Machine-learning estimates, not calculations

- zinc blende ZnTe, F_i-Be_i associate: surrogate HSE06 hybrid DFT complex binding energy for (Be_i-F_i)⁺ formed from Be_i²⁺ + F_i⁻ (energy cost of separating the pair) 1.03 eV
- wurtzite AlN, Y_Al-Mn_Al associate: estimated HSE06 hybrid DFT complex binding energy for (Mn_Al-Y_Al)²⁺ formed from Mn_Al²⁺ + Y_Al⁰ (energy cost of separating the pair) 0.17 eV
- cubic GaAs, S_As-Cl_As associate: surrogate HSE06 hybrid DFT complex binding energy for (Cl_As-S_As)³⁺ formed from Cl_As²⁺ + S_As⁺ (energy cost of separating the pair) -0.45 eV
- zinc-blende InP [F-43m], K on In's site next to K on In's site: ML-estimated HSE06 hybrid DFT complex binding energy for (K_In-K_In)²⁻ formed from K_In⁻ + K_In⁻ (energy cost of separating the pair) 0.4 eV
- InGaZnO4 [P2/m], Na on Ga's site next to Ta on Ga's site, an ordered alloy: estimated HSE06 hybrid DFT complex binding energy for Fermi energy at mid-gap (energy cost of separating the pair) 1.64 eV
- monoclinic HfO2, Cr_i-Lu_Hf associate: ML-predicted HSE06 hybrid DFT complex binding energy for (Lu_Hf-Cr_i)²⁺ formed from Lu_Hf⁻ + Cr_i³⁺ (energy cost of separating the pair) 0.93 eV
- beta-Si3N4, Y_Si-Si_N associate: estimated HSE06 hybrid DFT complex binding energy for (Si_N-Y_Si)³⁺ formed from Si_N²⁺ + Y_Si⁺ (energy cost of separating the pair) 4.66 eV
- tetragonal TiSrO3 [#140], Re_Sr-Mo_Ti associate: surrogate HSE06 hybrid DFT complex binding energy for (Mo_Ti-Re_Sr)⁵⁺ formed from Mo_Ti²⁺ + Re_Sr³⁺ (energy cost of separating the pair) -0.07 eV
- beta-Ga2O3 [C2/m], Be on Ga's site next to interstitial O: ML-predicted HSE06 hybrid DFT complex binding energy for (Be_Ga-O_i)⁺ formed from Be_Ga⁰ + O_i⁺ (energy cost of separating the pair) 1.15 eV
- 2H-MoS2 [#194], Nb_Mo-As_Mo associate: surrogate HSE06 hybrid DFT complex binding energy for (As_Mo-Nb_Mo)⁰ formed from As_Mo⁺ + Nb_Mo⁻ (energy cost of separating the pair) 0.36 eV
- CaF2 [Fm-3m], Be on Ca's site next to Na on Ca's site: ML-HSE06 hybrid DFT complex binding energy for (Be_Ca-Na_Ca)²⁻ formed from Be_Ca⁻ + Na_Ca⁻ (energy cost of separating the pair) -0.23 eV
- ZrHfO4 [#7], Si_Zr-N_O associate, an ordered alloy: estimated HSE06 hybrid DFT complex binding energy for (N_O-Si_Zr)²⁺ formed from N_O²⁺ + Si_Zr⁰ (energy cost of separating the pair) 1.7 eV